Estimated by a model fitted to DFT

With ML-r2SCAN+rVV10, we obtain for a film of YSe (100) (Fm-3m) on AlF₃ (11-20) (R-3c) (remark: this method failed a lab check: work of separation) a work of separation of 0.78 J/m². With ML-r2SCAN+rVV10, we obtain for I4/mmm MoSi2(001) on Fm-3m Ag(110) a work of separation of 2.07 J/m². Calculations on a film of CoSn₂ (110) (I4/mcm) on Ta₂C (0001) (P-3m1) with ML-r2SCAN+rVV10 yield a work of separation of 3.72 J/m². Calculations on a film of Hf (0001) (P6₃/mmc) on CuInSe₂ (110) (I-42d) with ML-r2SCAN+rVV10 (remark: this method failed a lab check: work of separation) yield a work of separation of 2.49 J/m². Calculations on a film of LaBi (100) (Fm-3m) on TiSi₂ (111) (Fddd) with ML-r2SCAN+rVV10 yield a work of separation of 1.31 J/m². With ML-r2SCAN+rVV10, we obtain for Pt (001) on a Ca-terminated CaSnO₃ (010) (orthorhombic perovskite structure) substrate (remark: this method failed a lab check: a work of adhesion's change between two substrates) a work of separation of 1.57 J/m². Calculations on a film of Mo₂GaC (0001) (P6₃/mmc) on Ir (100) (Fm-3m) with ML-r2SCAN+rVV10 yield a work of separation of 6.61 J/m². With ML-r2SCAN+rVV10, we obtain for a film of TiGe₂ (001) (Fddd) on Ti₂AlN (0001) (P6₃/mmc) a work of separation of 4.81 J/m². With ML-r2SCAN+rVV10, we obtain for a film of Rh (100) (Fm-3m) on CsPbBr₃ (010) (Pnma) (remark: this method failed a lab check: work of separation) a work of separation of 1.28 J/m². With ML-r2SCAN+rVV10, we obtain for a film of Ba₃Nb₂O₈ (0001) (R-3m) on Rb₂Te (111) (Fm-3m) a work of separation of 0.73 J/m². With ML-r2SCAN+rVV10, we obtain for a film of NbB (010) (Cmcm) on Ta (111) (Im-3m) a work of separation of 5 J/m². Calculations on La(001) on HfGeO4(112) (scheelite structure) with ML-r2SCAN+rVV10 (remark: this method failed a lab check: a work of adhesion's change between two substrates) yield a work of separation of 2.82 J/m². Calculations on Pt₃Sn (111) on a CaO (001) (rock salt structure) substrate with ML-r2SCAN+rVV10 (remark: this method failed a lab check: a work of adhesion's change between two substrates) yield a work of separation of 0.96 J/m². With ML-r2SCAN+rVV10, we obtain for Fm-3m Yb(100) on C2/c Bi2Se3O10(110) (remark: this method failed a lab check: work of separation) a work of separation of 2.02 J/m². With ML-r2SCAN+rVV10, we obtain for P-3m1 Sb2Te(0001) on P63/mmc V2GaC(10-10) a work of separation of 0.78 J/m². With ML-r2SCAN+rVV10, we obtain for a film of Nb (111) (Im-3m) on FePt (001) (P4/mmm) a work of separation of 5.03 J/m². Calculations on Y (0001) on a TiO₂ (100) (rutile structure) substrate with ML-r2SCAN+rVV10 (remark: this method failed a lab check: a work of adhesion's change between two substrates) yield a work of separation of 2.62 J/m². Calculations on a film of SrMoO₄ (001) (I4₁/a) on NaTmS₂ (10-14) (R-3m) with ML-r2SCAN+rVV10 yield a work of separation of 0.83 J/m². With ML-r2SCAN+rVV10, we obtain for a film of CaGeN₂ (001) (I-42d) on As₂Te₃ (001) (C2/m) a work of separation of 0.74 J/m². With ML-r2SCAN+rVV10, we obtain for a film of CuAl₂ (101) (I4/mcm) on CaAg (001) (Cmcm) a work of separation of 1.93 J/m². With ML-r2SCAN+rVV10, we obtain for P21/m ZrTe3(001) on Fddd TiSi2(010) a work of separation of 0.84 J/m². With ML-r2SCAN+rVV10, we obtain for a film of Na (100) (Im-3m) on Pd (100) (Fm-3m) a work of separation of 1.91 J/m². Calculations on a film of Ru₅Si₃ (110) (Pbam) on NaLuS₂ (10-14) (R-3m) with ML-r2SCAN+rVV10 (remark: this method failed a lab check: work of separation) yield a work of separation of 1.82 J/m². Calculations on a film of ZrSi (111) (Cmcm) on YCu₅ (10-10) (P6/mmm) with ML-r2SCAN+rVV10 yield a work of separation of 2.73 J/m².